Task: estimate the ML-r2SCAN result for Ag2MgCaRb2S4 in Imm2.
Answer: hole mass (along c) 1.65 m_e